{"compound": "Hf₂Sr₃O₇", "space_group": "Cmc2₁", "method": "ML-DFT (r2SCAN)", "static dielectric constant ε_0": 25.2}
{"compound": "Al0.875Ga0.125As/AlAs0.875P0.125 on In0.75Al0.25As(001)", "method": "ML-HSE06 with spin–orbit coupling", "remark": "this method failed a lab check", "barrier height for electrons going from Al₀.₈₇₅Ga₀.₁₂₅As to AlAs₀.₈₇₅P₀.₁₂₅ [eV]": -0.09}
{"compound": "Nb₀.₉Hf₀.₁O₂.₄₅/SiGe₃", "method": "ML-r2SCAN with hybrid band edges", "remark": "a learned potential made the glass; this method failed a lab check", "conduction band offset (CBO, barrier for electrons) [eV]": 0.72}
{"compound": "In0.1875Al0.625Ga0.1875N/Al0.125Ga0.875N on In0.25Ga0.75N(0001)", "method": "ML-HSE06 with spin–orbit coupling", "remark": "this method failed a lab check", "barrier height for electrons going from In₀.₁₈₇₅Al₀.₆₂₅Ga₀.₁₈₇₅N to Al₀.₁₂₅Ga₀.₈₇₅N [eV]": -0.11}
{"compound": "FeZn on amorphous HfO2", "method": "ML-DFT (r2SCAN)", "remark": "a learned potential made the glass", "ideal work of separation with unrelaxed surfaces [J/m²]": 1.02}
{"compound": "Hf₄SbC₄N", "space_group": "I4/m", "method": "ML-r2SCAN+rVV10", "ΔH_f [eV per atom]": -0.93}
{"compound": "a-Ba-Nb-Ta-O (cation ratio Ba:Nb:Ta = 64:31:5)", "method": "ML-r2SCAN with HSE06's shift", "remark": "a learned potential made the glass; this method failed a lab check", "estimated Tauc bandgap E_g [eV]": 4.77}
{"compound": "PbSn₂La₂KCl₁₃", "space_group": "I4/m", "method": "ML-r2SCAN+rVV10", "effective mass of holes [mₑ]": 2.12}
{"compound": "In0.5625Ga0.4375As0.25Sb0.75/In0.375Al0.625As on GaSb(001)", "method": "ML-HSE06 with spin–orbit coupling", "remark": "this method failed a lab check", "barrier height for holes going from In₀.₅₆₂₅Ga₀.₄₃₇₅As₀.₂₅Sb₀.₇₅ to In₀.₃₇₅Al₀.₆₂₅As [eV]": 0.69}
{"compound": "AgCu₃P₈", "space_group": "P2₁/c", "system": "phosphorus self-interstitial", "method": "ML-r2SCAN with HSE06 band edges", "remark": "further charges may be stable", "acceptor ionization energy (0/−1) [eV]": 0.83}
{"compound": "CdSeHCl", "space_group": "P6₃mc", "system": "(101̄0) surface, from the bulk band edges", "method": "ML-hybrid DFT (HSE06)", "ionization potential [eV]": 6.71}
{"compound": "LiCl(100) [Fm3̄m]/BiPO₄(101̄0) [P3₁21] interface", "method": "ML-r2SCAN+rVV10 with HSE06 band edges", "barrier height for holes going from LiCl to BiPO₄ [eV]": 0.91}